Crystal	Symmetry	System	Functional	Remark	Result
GaP/Mg₀.₁₈₇₅Zn₀.₈₁₂₅Se interface on GaAs₀.₆₂₅P₀.₃₇₅(110)	-	-	ML-HSE06 + SOC	this method failed a lab check	barrier height for holes going from GaP to Zn₀.₈₁₂₅Mg₀.₁₈₇₅Se 0.6 eV
amorphous B61Mo39 oxynitride with 11% N	-	-	ML-r2SCAN+rVV10	a learned potential made the glass	E 51 GPa
bilayer SbBr3	-	-	ML-r2SCAN+rVV10	this method failed a lab check	energy per unit area required to separate the layers 0.19 J/m2
CsBa₂Ta₃O₁₀	P4/mmm	-	ML-r²SCAN	-	hole eff. mass 2.8 m_e
Ca₃Gd₂ErCu₃Te₉	R3m	-	ML-r²SCAN	-	hole eff. mass 0.5 m_e
Cd₀.₇₅Mg₀.₂₅S₀.₉₃₇₅Te₀.₀₆₂₅/Ga₀.₂₅In₀.₇₅As interface on GaP₀.₅₆₂₅Sb₀.₄₃₇₅(001)	-	-	ML-HSE06 + SOC	this method failed a lab check	barrier height for holes going from Cd₀.₇₅Mg₀.₂₅S₀.₉₃₇₅Te₀.₀₆₂₅ to In₀.₇₅Ga₀.₂₅As -1.4 eV
TlAg₃S₂	P-3m1	-	ML-r²SCAN	-	bulk modulus 23 GPa
WNi₃Zn₂ (101)	P4/mmm	-	ML-r²SCAN	-	E_vac − E_F 4.6 eV
BaSr6Ca5	Immm	-	ML-r²SCAN	-	predicted energy band gap 0.0 eV
non-crystalline aluminum zirconium oxide (Zr/(Al+Zr) = 0.19)	-	-	ML-r2SCAN+rVV10	a learned potential made the glass	mass density 3.7 g/cm³
non-crystalline Ge–Sb–Te–S (5 at.% Ge, 33 at.% Sb, 49 at.% Te and 13 at.% S)	-	-	ML-r²SCAN	a learned potential made the glass	static k value 40
non-crystalline As–P (46 at.% As and 54 at.% P)	-	-	ML-r2SCAN+rVV10	a learned potential made the glass	mass density 3.6 g/cm³
Y₄CuSiPd₂	Cmmm	-	ML-r²SCAN	-	bulk modulus 86 GPa
non-crystalline AlSrBOx (Al:Sr:B = 64:26:10)	-	-	ML-r2SCAN+rVV10	a learned potential made the glass	mass density 3.3 g/cm³
Pd₇Sb₄	P3₁21	neutral Sb-site vacancy (V_Sb), Sb-rich	ML-r²SCAN	-	defect formation energy 1.7 eV
FePbTaO₆	Fdd2	-	ML-r2SCAN+U	-	bulk modulus 171 GPa